Machine-learning estimates, not calculations

CuAlTe2 (110) with a RbN3 (112) overlayer was studied in ML-estimated r²SCAN+rVV10, where its ideal work of separation equals 0.39 J/m2.
ZrSiO4 (101) (zircon structure) with a CuPd (110) overlayer was studied in ML-estimated r²SCAN+rVV10 (remark: this method failed a lab check: a work of adhesion's change between two substrates), where its ideal work of separation equals 1.3 J/m2.
Within ML-estimated r²SCAN+rVV10, Fm-3m PrH2(111) on C2/m Ni3Sn4(20-1) is found to have an ideal work of separation of 1.81 J/m2.
W5Si3 (110) with a SrHg (110) overlayer was studied in ML-estimated r²SCAN+rVV10, where its ideal work of separation equals 2.06 J/m2.
Within ML-estimated r²SCAN+rVV10, R-3c Al2O3(0001) on P3121 AlPO4(0001) is found to have an ideal work of separation of 2.92 J/m2.
Nb3Pt (110) with a HoTe (100) overlayer was studied in ML-estimated r²SCAN+rVV10, where its ideal work of separation equals 2.39 J/m2.
Within ML-estimated r²SCAN+rVV10, ScBO3 (10-14) with a TiN (100) overlayer (remark: this method failed a lab check: work of separation) is found to have an ideal work of separation of 0.92 J/m2.
Within ML-estimated r²SCAN+rVV10, BaSiO3 (001) with a PrH2 (110) overlayer (remark: this method failed a lab check: work of separation) is found to have an ideal work of separation of 0.84 J/m2.
R-3m MoB2(01-12) on R-3m LiRhO2(0001) was studied in ML-estimated r²SCAN+rVV10 (remark: this method failed a lab check: work of separation), where its ideal work of separation equals 1.74 J/m2.
GdSb (100) with a TiSi2 (111) (Fddd) overlayer was studied in ML-estimated r²SCAN+rVV10, where its ideal work of separation equals 1.48 J/m2.
PaAs (100) with a TaP (001) overlayer was studied in ML-estimated r²SCAN+rVV10, where its ideal work of separation equals 3.72 J/m2.
Cu3VSe4 (110) with a Ba3As2O8 (01-12) overlayer was studied in ML-estimated r²SCAN+rVV10, where its ideal work of separation equals 1 J/m2.
SrBi2O4 (100) with a Gd2Sn2O7 (110) overlayer was studied in ML-estimated r²SCAN+rVV10, where its ideal work of separation equals 0.52 J/m2.
YB12 (110) with a FeRh (100) overlayer was studied in ML-estimated r²SCAN+rVV10, where its ideal work of separation equals 5.04 J/m2.
Mo3B2 (110) with a cubic La (111) overlayer was studied in ML-estimated r²SCAN+rVV10, where its ideal work of separation equals 3.65 J/m2.
ZnGa2O4 (110) with a CsBr (110) overlayer was studied in ML-estimated r²SCAN+rVV10, where its ideal work of separation equals 0.53 J/m2.